Ti-terminated orthorhombic perovskite-type CaTiO3(010) with a Be(0001) overlayer | ML-r²SCAN+rVV10 (remark: this method failed a lab check) | interfacial cleavage energy: 1.14 J/m^2
La3SnO2F7 (P2221) | ML-DFT (r2SCAN) | formation energy per atom: -3.82 eV/atom
fluorite-type BaF2(110) with a Sc(0001) overlayer | ML-r²SCAN+rVV10 with HSE06 band edges | Ec − EF at the interface: 1.68 eV
dinickel boride (Pnnm, no. 58) | ML-r²SCAN, quasi-harmonic to first order | αV/3 at 300 K (r2SCAN): 9.6 10⁻⁶/K
zirconium monosilicide (Cmcm, no. 63), (111) surface plane | ML-DFT (r2SCAN) | work function Φ: 4.14 eV
silver bismuth selenide (I-42d, no. 122), interstitial silver diffusion, ion charge: 1, path: the easiest | ML-r²SCAN+rVV10 on a learned potential's paths | E_mig: 0.11 eV
Ge14Si10Te65Se11 glass | ML-r²SCAN+D3 (remark: a learned potential made the glass) | predicted band gap (tail states excluded): 1.08 eV
magnesium nitride (R-3c, no. 167), (01-12) surface plane | ML-DFT (r2SCAN) | r²SCAN adsorption energy of F: -1.41 eV
bilayer Sb4Te3S3 | ML-r²SCAN+rVV10 (remark: this method failed a lab check) | reversible work of separation per unit interface area: 0.301 J/m^2
SrPdO2 (Cmme) | ML-hybrid DFT (HSE06) | predicted energy band gap: 2.36 eV
CsTlSiS3 (C2/m, no. 12) | ML-r²SCAN and r²SCAN+rVV10 | high-frequency dielectric constant: 4.34
Sc5CN4 (I4/mcm, no. 140) | ML-r²SCAN, quasi-harmonic to first order | αV/3 at 300 K (r2SCAN): 8.2 10⁻⁶/K
La2Al3Ga3As8 (P-43m) | ML-r²SCAN+rVV10 | average linear thermal expansivity at T = 300 K: 6.9 10⁻⁶/K
Ti3CoAl10 (P63/mmc, no. 194) | ML-DFT (r2SCAN) | formation energy per atom: -0.38 eV/atom
film of Ti3Pd5 on ZnO(0001) | ML-r²SCAN with HSE06 band edges (remark: this method failed a lab check) | Ec − EF at the interface: -0.73 eV
Fr4MnCl6 (I4/mmm, no. 139), (114) surface plane | ML-r²SCAN+U+rVV10 | ionisation energy: 5.13 eV